Surrogate-model predictions

β-Si3N4 (space group P63/m), B on Si's site next to a vacancy of Si | estimated HSE06 (remark: shallow levels aren't counted) | trap level E_t − E_v (0/1-) 1.34 eV
Se1 Zn1, Ge dopant on a Zn site next to a P dopant on a Zn site | ML-estimated HSE06 | binding energy of the complex (Ge_Zn^0 + P_Zn^1- -> (Ge_Zn-P_Zn)^1-, positive means attraction) 0.41 eV
monoclinic HfO2 (space group P21/c, #14), Mo dopant on a Hf site next to a Sr dopant on a Hf site | ML-estimated HSE06 | binding energy of the complex (E_F at midgap, positive means attraction) 0.94 eV
4H-SiC, Au dopant on a Si site next to a Mn interstitial | surrogate HSE06 (remark: shallow levels aren't counted) | trap depth E_c − E_t (0/1-) 1.13 eV
rutile SnO2, C dopant on a Sn site next to a N dopant on an O site | ML-HSE06 (remark: shallow levels aren't counted) | trap level E_t − E_v (0/1-) 2.54 eV
B1 N1 (space group F-43m, #216), Y dopant on a B site next to a Li interstitial | ML-HSE06 | binding energy of the complex (neutral pair from neutral constituents, positive means attraction) 1.17 eV
zinc-blende SiGe (space group F-43m), Al on Si's site next to C on Si's site, an ordered alloy | ML-predicted HSE06 | binding energy of the complex (Al_Si^1- + C_Si^0 -> (Al_Si-C_Si)^1-, positive means attraction) 0.08 eV
Ga1 In1 O4 Zn1 (space group P2/m, #10), P dopant on a Ga site next to a Si dopant on an In site, ordered alloy | ML-estimated HSE06 (remark: shallow levels aren't counted) | trap level E_t − E_v (3+/1+) 2.69 eV
Al1 N1, missing N atom next to a C interstitial | estimated HSE06 | binding energy of the complex (neutral pair from neutral constituents, positive means attraction) 3.65 eV
wurtzite GaN (space group P63mc), Ca on Ga's site next to interstitial Cr | estimated HSE06 | binding energy of the complex (Ca_Ga^1- + Cr_i^1+ -> (Ca_Ga-Cr_i)^0, positive means attraction) 0.91 eV
wurtzite ZnO (space group P63mc), Mo on Zn's site next to a vacancy of O | ML-HSE06 | binding energy of the complex (E_F at midgap, positive means attraction) -0.55 eV
As1 Ga1, Cr interstitial next to a Li interstitial | ML-predicted HSE06 | binding energy of the complex (Cr_i^1+ + Li_i^1+ -> (Cr_i-Li_i)^2+, positive means attraction) -0.14 eV
alpha-Al2O3, Sb dopant on an Al site next to a Se dopant on an O site | surrogate HSE06 (remark: shallow levels aren't counted) | trap level E_t − E_v (2+/0) 4.56 eV
ordered Hf0.5Zr0.5O2 (space group Pc, #7), P dopant on a Hf site next to a missing Hf atom, ordered alloy | estimated HSE06 (remark: shallow levels aren't counted) | trap level E_t − E_v (0/3-) 1.67 eV
diamond-cubic Ge (space group Fd-3m), interstitial Be next to interstitial C | estimated HSE06 | binding energy of the complex (Be_i^1+ + C_i^0 -> (Be_i-C_i)^1+, positive means attraction) 1.9 eV
zircon-type HfSiO4, Y dopant on a Si site next to a Co interstitial | ML-predicted HSE06 (remark: shallow levels aren't counted) | trap level E_t − E_v (1+/0) 3.49 eV